Estimates only: a machine-learned model predicted what each named method would give, and no value below is a calculation or measurement. Some random noise has been added.

If you need the pair dissociation energy (energy needed to split the neutral pair into isolated neutral defects) for the centre in zinc-blende AlAs resulting from the capture of a single Mo interstitial by a vacancy left by a missing Al atom, ML-predicted HSE06 gives about 4.25 eV.
For a pair of adjacent defects in zinc-blende ZnTe comprising Cl at a site normally held by Te and interstitial Zn, the pair binding energy (neutral charge states, negative if unbound) at the ML-predicted HSE06 level of theory is about 0.9 eV.
According to ML-predicted HSE06, the binding energy (energy released when two neutral defects form a neutral pair) for C on the N sublattice with the Ti interstitial as its nearest neighbour in BN (F-43m) equals 5.2 eV.
This section concerns the As-on-N substitution with B on the Al sublattice as its nearest neighbour in wurtzite AlN (remark: all defects neutral), whose pair binding energy in ML-predicted HSE06 is 1.9 eV.
Note that the ML-predicted HSE06 binding energy (cost of moving the two defects far apart, all species neutral) for the Au_W substitutional defect next to Cu occupying one W site in WS2 (P63/mmc) is about 0.9 eV.
Here the binding energy (separated minus paired, all defects neutral) for Se occupying one O site and Co at a site normally held by Al side by side in α-Al2O3 is given by ML-predicted HSE06 as 1.6 eV.
Q: What is the ML-predicted HSE06 binding energy (neutral pair relative to its separate neutral parts, positive if bound) for the 1NN complex of the Na_i defect with the Li-on-Ti substitution in rutile TiO2? A: 3.9 eV.
Next is the nearest-neighbour configuration of the C_N substitutional defect and the Zn-on-Ga substitution in GaN (P63mc), where ML-predicted HSE06 puts the neutral-pair binding energy at about 0.7 eV.
System: Sc2O3 with interstitial B sitting right next to Si on the O sublattice; functional: ML-predicted HSE06; pairing energy (isolated neutral defects minus neutral pair, positive if bound): 3.6 eV.
For interstitial Ta and Be on the Ti sublattice in adjacent positions in the tetragonal SrTiO3 lattice, the defect binding energy (pair and separate parts all uncharged, positive means bound) expected from ML-predicted HSE06 is 8.6 eV.
The ML-predicted HSE06 defect-pair binding energy for the 1NN complex of Sb occupying one Ga site with Ni substituting for Ga in Ga2O3 (C2/m) (remark: all defects neutral) is 0.5 eV.
For the C_S substitutional defect directly beside Pd substituting for Mo in bulk 2H-MoS2 (remark: all defects neutral), the pair binding energy expected from ML-predicted HSE06 is 1.10 eV.
Within the ML-predicted HSE06 approximation, the neutral-pair binding energy for the nearest-neighbour configuration of the Ag_In substitutional defect and the In monovacancy in In0.5Ga0.5As, with In and Ga in alternate (001) planes (the real alloy is mostly random) takes the value about 0.6 eV.
The short answer is that the ML-predicted HSE06 neutral complex binding energy for P occupying one O site next to the Al-on-Hf substitution in HfO2 (P21/c) is about 3.19 eV.
In the case of one W atom in place of a host Si atom paired with the Si vacancy at nearest-neighbour distance in SiC (P63mc), the neutral-pair binding energy (positive when the pair is more stable than its separate neutral parts) from ML-predicted HSE06 is 1.70 eV.
We report the ML-predicted HSE06 neutral-pair binding energy (positive when the pair is more stable than its separate neutral parts) for a single Pt atom replacing Ga adjacent to the Hf_i defect in zinc-blende GaP as 1.7 eV.
We consider a single Fe interstitial next to Hf on the Ce sublattice in fluorite CeO2, for which the ML-predicted HSE06 neutral-pair binding energy (positive when the pair is more stable than its separate neutral parts) is 1.7 eV.
Here the binding energy (separated minus paired, all defects neutral) for a pair of adjacent defects in HfSiO4 (I41/amd) comprising Cl at an interstitial site and the V_Hf defect is given by ML-predicted HSE06 as 7.5 eV.
